Estimated by a model fitted to DFT

diamond cubic Si, Pd_Si-Ti_Si pair by ML-HSE06 => binding energy (Fermi level at the valence band's top) 0.5 eV
cuprite Cu2O, La interstitial in charge state +3 by ML-predicted r2SCAN => hopping barrier for long-range diffusion 0.86 eV
4H-SiC, nearest-neighbor pair of P substituting for Si and a Mo_Si substitution by ML-predicted HSE06 (remark: shallow levels aren't counted) => transition level below conduction band (+2/+1) 2.07 eV
MgO [Fm-3m], Sc on Mg's site next to interstitial Li by ML-estimated HSE06 (remark: shallow levels aren't counted) => E(+2/+1) − E_VBM 5.65 eV
α-Al2O3, B_Al-V_O complex by surrogate HSE06 (remark: shallow levels aren't counted) => -1/-2 level, VBM-referenced 7.03 eV
rutile SnO2, nearest-neighbor pair of a Zr atom occupying a Sn site and Ga at an O site by ML-HSE06 (remark: shallow levels aren't counted) => ε(+5/+3) above the valence band maximum 1.17 eV
HfZrO4, interstitially diffusing P in the +3 charge state, ordered ferroelectric by ML-estimated HSE06 => migration barrier 1.55 eV
zinc-blende SiGe [F-43m], interstitial Be atom and a single H interstitial on neighbouring sites, an ordered alloy by ML-HSE06 => stabilization energy of the pair in Be_i(0) + H_i(+1) → Be_i–H_i(+1) 1.48 eV
ceria (CeO2), tellurium at an oxygen site next to a beryllium interstitial by surrogate HSE06 (remark: shallow levels aren't counted) => E(+6/+4) − E_VBM 0.71 eV
wurtzite GaN [P63mc], nearest-neighbor pair of a Cu interstitial and substitutional Ca on the Ga sublattice by ML-HSE06 (remark: shallow levels aren't counted) => +1/0 thermodynamic level (from VBM) 1.18 eV
bulk 2H-MoS2, Na-on-Mo substitution as a nearest neighbour of the I_S substitutional defect by ML-estimated HSE06 (remark: shallow levels aren't counted) => thermodynamic -1/-2 level above the valence band 0.68 eV
alpha-quartz GeO2 [P3121], C on O's site next to Te on O's site by ML-estimated HSE06 => energy released by the reaction C_O(-2) + Te_O(0) → C_O–Te_O(-2) 1.27 eV
HfO2 [Pca21], Te_O substitutional defect and a vacancy left by a missing Hf atom side by side by ML-estimated HSE06 => energy released by the reaction Te_O(+4) + v_Hf(0) → Te_O–v_Hf(+4) 7.51 eV
ZB GaAs, Ni interstitial next to substitutional Ga on the As site by surrogate HSE06 => complex binding energy with E_F at the valence band's top 0.68 eV
zinc-blende GaP, Cd interstitial in the +2 charge state by ML-predicted HSE06 => hopping barrier for long-range diffusion 0.81 eV
monoclinic ZrO2 [P21/c], Cr interstitial beside a W_Zr substitution by ML-estimated HSE06 => binding energy (positive if they attract) (W_Zr(0) + Cr_i(0) → W_Zr–Cr_i(0)) 0.68 eV
orthorhombic Si2N2O, Cu occupying one Si site adjacent to one Fe atom in place of a host Si atom by surrogate HSE06 => binding energy (positive if they attract) (Cu_Si(0) + Fe_Si(-1) → Cu_Si–Fe_Si(-1)) 0.72 eV
2H-WSe2 [P63/mmc], Mo_W-Zn_W complex by surrogate HSE06 => binding energy of the neutral pair 0.04 eV
zincite (ZnO), F on O's site next to Ta on Zn's site by ML-predicted HSE06 (remark: shallow levels aren't counted) => +3/+2 level below the conduction band minimum 0.85 eV
GaSb [F-43m], -1 state of B(i), zinc-blende by ML-estimated r2SCAN => long-range migration barrier 0.71 eV
zinc-blende InP [F-43m], Sn_In-Y_In complex by estimated HSE06 => binding energy (positive if they attract) (Sn_In(+1) + Y_In(0) → Sn_In–Y_In(+1)) 0 eV
crystalline InGaZnO4, with Ga and Zn ordered in rows, germanium atom occupying an indium site next to titanium substituting for indium by surrogate HSE06 => charge-neutral pair binding energy -0.28 eV
rhombohedral LaAlO3, In_La-P_O pair by ML-estimated HSE06 => fixed-charge binding energy for In_La(0) + P_O(+3) → In_La–P_O(+3) 1.05 eV
zinc-blende BAs, K on B's site next to Sb on B's site by ML-estimated HSE06 (remark: shallow levels aren't counted) => +2/+1 level relative to the VBM 0.39 eV